# A fitted model's guesses for known or invented materials (not simulated directly)

1. film of cubic ZrO$_{2}$ (111) on orthorhombic SrZrO$_{3}$ (010): ML-r2SCAN+rVV10 with HSE06 band edges electron barrier from SrZrO$_{3}$ into ZrO$_{2}$ -0.4 eV
2. monoclinic Ge1 S6 Te2 (No. 14): ML-DD-r2SCANH with spin-orbit coupling energy by which the lowest direct gap exceeds the band gap with the DD-r2SCANH functional 0.08 eV
3. NaBr (Fm-3m), at 300 K: ML-r2SCAN+rVV10 C$_{v}$-weighted anharmonic phonon linewidth as % of frequency 4.3
4. Y2NiZrO6 (C2/m): ML-DFT-r2SCAN net magnetic moment μ 0.00 μB per atom